Estimates, from a fitted model

For each compound: ML-estimated highest optical phonon frequency [cm⁻¹]; ML-estimated coefficient of thermal conductivity [W/(m K)]; ML-estimated modulus of elasticity [GPa]; ML-estimated bulk modulus K [GPa]
CdNa6Br8: 177, 0.78, 24.5, 18.6
Li2MgSiW2O10: 1057, 2.23, 140, 98
CoSb2TeO7: 797, 2.39, 105, 70
Nb4Sm2Ba5O18: 835, 1.10, 157, 110
Sr0.96Ca0.04FeO3: 564, 5.4, 197, 148
PbCo3NaO6: 636, 3.83, 140, 141
Nd0.08Pr1.92O3: 495, 2.25, 129, 133
TiFeBi0.86Nd0.14PbO6: 710, 1.64, 120, 98
rhombohedral O0.05Zr1.95Fe17N2.6 (R-3m): 523, 10.2, 198, 158
MoCrO7P: 1204, 3.22, 97, 63
ZnZrO3: 687, 4.60, 198, 176
Sc0.28Ti0.72Al3: 360, 28.9, 186, 99
bromine(I) chloride: 414, 1.24, 11.9, 7.5
LiBr0.33Cl0.67: 228, 1.70, 47.4, 32.0
zinc dihydride: 1785, 5.01, 39.4, 23.2
ZnBa2TeO6: 717, 3.11, 149, 134